Rough figures, taken from calculations and perturbed at random

According to approximate HSE06, interstitial K beside a S atom occupying an O site in α-quartz SiO2 (remark: S_O–K_i(+1) is lower with its parts further apart; the host may rearrange around S_O–K_i(-1)) has a CBM-referenced depth of ε(+1/-1) of 1.41 eV.
At the approximate HSE06 level, the first-neighbour pair formed by C on the Al sublattice and C occupying one Al site in alpha-Al2O3 shows a depth of the +4/+3 level below the CBM of 8.22 eV.
According to approximate HSE06, O in place of one P atom in zinc-blende GaP has a depth of the +1/0 level below the CBM of 1.01 eV.
At the approximate HSE06 level, H at an interstitial site directly beside a vacant B site in c-BN shows a distance of the 0/-1 level below the conduction band of 4.3 eV.
According to approximate HSE06, Sr on Hf's site in HfO2 (space group Pca21) has a transition level below conduction band (0/-2) of 4.92 eV.
According to approximate HSE06, the Ca-on-Zr substitution as a nearest neighbour of N at a site normally held by O in monoclinic ZrO2 has a charge transition level (+2/+1) below the conduction band minimum of 3.01 eV.
At the approximate HSE06 level, Ga on In's site next to Mo on In's site in bixbyite In2O3 (space group Ia-3) shows a +2/+1 transition level relative to the CBM (downward) of 0.4 eV.
At the approximate HSE06 level, a nearest-neighbor pair of an Al_Si substitution and substitutional Al on the Si sublattice in beta-SiC shows a transition level below conduction band (0/-1) of 1.82 eV.
According to approximate HSE06, the nearest-neighbour pair of Mg occupying one C site and one Si atom in place of a host C atom in diamond has a transition level below conduction band (+1/0) of 5.27 eV.
According to approximate HSE06, a nearest-neighbor pair of Si in place of one Sc atom and F on the O site in cubic Sc2O3 has a +2/0 thermodynamic level below the CBM of 0.65 eV.
At the approximate HSE06 level, Al in place of one Si atom in zircon, ZrSiO4 shows a CBM-referenced depth of ε(+1/0) of 6.46 eV.
According to approximate HSE06, a nearest-neighbor pair of In in place of one Cd atom and Cl replacing a Te atom in zinc-blende CdTe has a transition level below conduction band (+2/0) of 0.8 eV.